Estimates for ideal, clean interfaces

Calculations on SiTe₂(01-11) covered by Pt(100) with ML-estimated r²SCAN+rVV10 yield a work of separation of 2.92 J/m². With ML-estimated r²SCAN+rVV10, we obtain for SrAg₅(0001) covered by NbRh₃(111) a work of separation of 3.05 J/m². Calculations on Mo₂N(001) covered by ScSi(111) with ML-estimated r²SCAN+rVV10 yield a work of separation of 3 J/m². With ML-estimated r²SCAN+rVV10, we obtain for Hf₂N₂S(0001) covered by SiC(111)B (F-43m) a work of separation of 1.75 J/m². Calculations on Ac(100) covered by YGe(001) with ML-estimated r²SCAN+rVV10 yield a work of separation of 1.59 J/m². With ML-estimated r²SCAN+rVV10, we obtain for Ti₅Si₃(10-10) covered by LaMg₃(100) a work of separation of 2.31 J/m². With ML-estimated r²SCAN+rVV10, we obtain for Fm-3m AcH2(111) on Im-3m Li(100) a work of separation of 0.95 J/m². Calculations on TiS₂(0001) covered by Nd₂O₂Se(0001) with ML-estimated r²SCAN+rVV10 yield a work of separation of 0.56 J/m². Calculations on P6/mmm YSi2(10-10) on R-3m RbDyS2(0001) with ML-estimated r²SCAN+rVV10 (remark: this method failed a lab check: work of separation) yield a work of separation of 0.27 J/m². With ML-estimated r²SCAN+rVV10, we obtain for AlInN₂(010) [wurtzite (10-10)] covered by Ni₅Ge₃(100) (remark: this method failed a lab check: work of separation) a work of separation of 2.45 J/m². With ML-estimated r²SCAN+rVV10, we obtain for In₄Se₃(010) covered by monoclinic MoTe₂(001) (remark: this method failed a lab check: work of separation) a work of separation of 0.17 J/m². With ML-estimated r²SCAN+rVV10, we obtain for P4/mmm MnAl(001) on Fm-3m Cs2TeCl6(100) (remark: this method failed a lab check: work of separation) a work of separation of 0.47 J/m². With ML-estimated r²SCAN+rVV10, we obtain for Ag₂BaSnS₄(001) covered by LiOH(001) a work of separation of 0.21 J/m². With ML-estimated r²SCAN+rVV10, we obtain for Ba(110) on top of Mg-terminated MgB₂(0001) (remark: this method has passed no lab check, and failed one on pairs that react) a work of separation of 1.07 J/m². With ML-estimated r²SCAN+rVV10, we obtain for TaRuSb(110) covered by BaZrO₃(110) a work of separation of 2.42 J/m². With ML-estimated r²SCAN+rVV10, we obtain for Ni(001) on top of Ni₂Si(101) (remark: this method has passed no lab check, and failed one on pairs that react) a work of separation of 4.44 J/m².